Rough figures, taken from calculations and perturbed at random

compound; system; theory; remark; transition level above valence band (+7/+5) [eV]
monoclinic HfO2; Lu on the Hf sublattice in the first coordination shell of the S-on-O substitution; approximate HSE06; "Lu_Hf–S_O(+7) may not be converged; the host may rearrange around Lu_Hf–S_O(+5); Lu_Hf–S_O(+5) may not be converged; a level of Lu_Hf–S_O may be missing"; 0.82